# A fitted model's guesses for real and hypothetical materials

[ML-r²SCAN+rVV10 and r²SCAN] Ge8Te7Se (R3m): max. polar LO freq. = 189 cm⁻¹
[ML-r²SCAN and r²SCAN+rVV10] Ba3Bi2Te2S4 (R-3m): max. polar LO freq. = 277 cm⁻¹
[ML-r²SCAN and r²SCAN+rVV10] Ge2Se3 (C2/c): max. polar LO freq. = 301 cm⁻¹
[ML-PBEsol+U] rhombohedral perovskite lanthanum cobaltite: max. polar LO freq. = 667 cm⁻¹
[ML-DFT (r2SCAN)] gadolinium orthogallate (P6_3/mmc): max. polar LO freq. = 699 cm⁻¹
[ML-r²SCAN+rVV10 and r²SCAN] ordered BiTe0.5Se2.5 (P-1): max. polar LO freq. = 216 cm⁻¹
[ML-DFT (r2SCAN)] BaHfSe3 (Pnma): max. polar LO freq. = 240 cm⁻¹
[ML-r²SCAN+rVV10 and r²SCAN] Al3AsP2 (Cmc21): max. polar LO freq. = 487 cm⁻¹
[ML-DFT (r2SCAN)] CdSm2ZnO5 (I4/mcm): max. polar LO freq. = 645 cm⁻¹
[ML-DFT (r2SCAN)] LuClF (P4/nmm): max. polar LO freq. = 405 cm⁻¹
[ML-DFT (r2SCAN)] barium metavanadate (C222): max. polar LO freq. = 1027 cm⁻¹
[ML-DFT (r2SCAN)] CaRh2O4 (Pnma): max. polar LO freq. = 675 cm⁻¹
[ML-r²SCAN+U and HSE06] CdMoF6 (R-3): max. polar LO freq. = 652 cm⁻¹
[ML-DFT (r2SCAN)] KY3H10 (Fm-3m): max. polar LO freq. = 1446 cm⁻¹
[ML-r²SCAN and r²SCAN+rVV10] tungsten sulfoselenide (P6_3mc): max. polar LO freq. = 412 cm⁻¹
[ML-DFT (r2SCAN)] La4NSe3Cl3 (P6_3mc): max. polar LO freq. = 475 cm⁻¹
[ML-DFT (r2SCAN)] cesium beryllium phosphate (Pnma): max. polar LO freq. = 1225 cm⁻¹
[ML-r²SCAN and r²SCAN+rVV10] K2LiVO4 (Fddd): max. polar LO freq. = 937 cm⁻¹
[ML-r²SCAN+rVV10 and HSE06] Ba2LuCl7 (P2_1/c): max. polar LO freq. = 278 cm⁻¹
[ML-r²SCAN+rVV10 and r²SCAN] HgMgS2 (Pna21): max. polar LO freq. = 383 cm⁻¹
[ML-r²SCAN and r²SCAN+rVV10] ordered KTmTe1.2Se0.8 (P-1): max. polar LO freq. = 209 cm⁻¹
[ML-r²SCAN+rVV10 and r²SCAN] Y9Sc3Sb4S12 (P2_1): max. polar LO freq. = 364 cm⁻¹
[ML-r²SCAN and HSE06] Ac6Sc12BeNi2O36 (R-3): max. polar LO freq. = 784 cm⁻¹
[ML-DFT (r2SCAN)] Cu3TeS3Cl (R3m): max. polar LO freq. = 357 cm⁻¹
[ML-DFT (r2SCAN)] ordered MgSnAs0.5P1.5 (Pm): max. polar LO freq. = 385 cm⁻¹
[ML-r²SCAN and HSE06] Rb4K2CuSi2O8 (P4_2/mnm): max. polar LO freq. = 992 cm⁻¹
[ML-r²SCAN and r²SCAN+rVV10] Al2GeSb2 (Imm2): max. polar LO freq. = 366 cm⁻¹
[ML-PBEsol+U] CsAu(SO4)2 (P21/c): max. polar LO freq. = 1289 cm⁻¹
[ML-r²SCAN+rVV10 and r²SCAN] molybdenum ferrite (C2/c): max. polar LO freq. = 681 cm⁻¹
[ML-r²SCAN and r²SCAN+rVV10] SnGe2S3 (Pmn2_1): max. polar LO freq. = 334 cm⁻¹
[ML-DFT (r2SCAN)] ordered Ba0.5Ca0.5TiO3 (Amm2): max. polar LO freq. = 829 cm⁻¹
[ML-DFT (r2SCAN)] Cu2RbGaSe4 (I-4): max. polar LO freq. = 261 cm⁻¹